Compound, Space group, Functional, Effective hole mass [mₑ]
monoclinic Ca₂Sm₃Au₅O₁₄, Pm, ML-DFT-r2SCAN, 2.86
triclinic Gd₂YB₆ClO₁₃, P1, ML-DFT-r2SCAN, 8.0